# Surrogate-model predictions (not calculations)

Within ML-r²SCAN+rVV10, the (10-10) surface of Tb3SO6Cl3 (P63/m) (remark: 4f levels left out) is found to have a VBM depth below vacuum of 7.64 eV.
The (1-10) surface of RbNa2B3O6 (P1) was studied in ML-r²SCAN, where its VBM depth below vacuum equals 4.43 eV.
Within ML-r²SCAN, the (20-1) surface of K2Ca2IrO6 (C2/m) is found to have a VBM depth below vacuum of 3.12 eV.
Within ML-r²SCAN+rVV10, the (10-14) surface of Ba3GeO (R-3c) is found to have a VBM depth below vacuum of 1.75 eV.